Machine-learning estimates, not calculations

[estimated r2SCAN+rVV10] Bi(01-12)/hexagonal C(0001): ideal work of separation (W_sep) = 0.29 J m-2
[estimated r2SCAN+rVV10] Pt(111)/CuGaTe2(110) (remark: this method failed a lab check: work of separation): ideal work of separation (W_sep) = 2.03 J m-2
[estimated r2SCAN+rVV10] cubic TaN(100)/Yb(110): ideal work of separation (W_sep) = 1.48 J m-2
[estimated r2SCAN+rVV10] Zr3Te(101)/VB(001): ideal work of separation (W_sep) = 3.68 J m-2
[estimated r2SCAN+rVV10] AlInP2(112) [zincblende (110)]/SrZnF4(001): ideal work of separation (W_sep) = 0.95 J m-2
[estimated r2SCAN+rVV10] Fm-3m LaN(100) on P63/mmc LaSeF(10-10): ideal work of separation (W_sep) = 0.52 J m-2
[estimated r2SCAN+rVV10] Pm-3m LaPb3(111) on P42/mnm MoO2(001): ideal work of separation (W_sep) = 1.41 J m-2
[estimated r2SCAN+rVV10] Al(001) on TaB(111) (CrB structure) (remark: this method has passed no lab check, and failed one on pairs that react): separation work = 3.45 J m-2
[estimated r2SCAN+rVV10] MnAl(001)/NbAs(103): ideal work of separation (W_sep) = 2.8 J m-2
[estimated r2SCAN+rVV10] tetragonal ZrO2(001)/NaF(100): ideal work of separation (W_sep) = 0.59 J m-2
[estimated r2SCAN+rVV10] hexagonal GaN(11-20)/Na2PtO2(001): ideal work of separation (W_sep) = 0.88 J m-2
[estimated r2SCAN+rVV10] Pt(110)/HfRu(110): ideal work of separation (W_sep) = 5.14 J m-2
[estimated r2SCAN+rVV10] Nb(110) bonded to LiGaO2(010) (β-NaFeO2 type) (remark: this method failed a lab check: a work of adhesion's change between two substrates): separation work = 2.47 J m-2
[estimated r2SCAN+rVV10] YbHg(110)/Nb5Si3(110): ideal work of separation (W_sep) = 2.66 J m-2
[estimated r2SCAN+rVV10] Pmc21 ScAlN2(100) [wurtzite (11-20)] on F-43m InSb(110): ideal work of separation (W_sep) = 0.72 J m-2
[estimated r2SCAN+rVV10] AuSn(0001)/LaZn(110): ideal work of separation (W_sep) = 2.64 J m-2
[estimated r2SCAN+rVV10] LiTl(111)/Nb4AlC3(0001): ideal work of separation (W_sep) = 2.47 J m-2
[estimated r2SCAN+rVV10] InSb(100)/ZnSnSb2(100): ideal work of separation (W_sep) = 1.18 J m-2
[estimated r2SCAN+rVV10] TiW(100) [bcc (100)]/Pt(110): ideal work of separation (W_sep) = 6.04 J m-2
[estimated r2SCAN+rVV10] BaHI(001)/ScAlCO(01-12): ideal work of separation (W_sep) = 0.26 J m-2
[estimated r2SCAN+rVV10] I4/mcm Pt3Ge(101) on Fm-3m NaCl(100) (remark: this method failed a lab check: work of separation): ideal work of separation (W_sep) = 0.44 J m-2
[estimated r2SCAN+rVV10] NaMgF3(101)/Bi2TeO6(010): ideal work of separation (W_sep) = 1.35 J m-2
[estimated r2SCAN+rVV10] ScNi2(110)/Ta5B6(010): ideal work of separation (W_sep) = 5.47 J m-2
[estimated r2SCAN+rVV10] ThGe(100)/Cu3Sn(001): ideal work of separation (W_sep) = 1.88 J m-2